Machine-learning estimates for real and hypothetical materials (not first-principles results).

Within ML-r²SCAN+U, monoclinic Fe2SnSb4PO14 (space group C2/m, #12) is found to have a phonon free energy F_ph(50 K) of 70.3 meV/atom.